Surrogate-model predictions

monoclinic HfO2, F_O substitutional defect and an interstitial Co atom side by side by surrogate HSE06 (remark: shallow levels aren't counted) => transition level above valence band (0/-2) 5.44 eV
low quartz (SiO2), nearest-neighbor pair of substitutional Te on the O sublattice and Cu on the Si site by ML-estimated HSE06 (remark: shallow levels aren't counted) => distance of the +1/0 level below the conduction band 5.3 eV
SiC, N_C-V_C pair carrying total charge -2, 3C by estimated r2SCAN => energy barrier for diffusion (excluding formation) 3.8 eV
Si, -1 state of Sb interstitial, diamond-cubic by ML-estimated HSE06 => migration enthalpy 0.86 eV
α-Al2O3 [R-3c], Fe on Al's site next to a vacancy of Al by estimated HSE06 (remark: shallow levels aren't counted) => (0/-1) level measured from the valence band maximum 1.28 eV
bulk 2H-MoS2, vacancy on the Mo site beside substitutional Te on the S sublattice by surrogate HSE06 => binding energy in the neutral charge state 1.31 eV
hexagonal GaN, complex of a niobium atom occupying a gallium site and a chlorine interstitial by ML-predicted HSE06 => binding energy (positive if they attract) (between neutral defects) 1.36 eV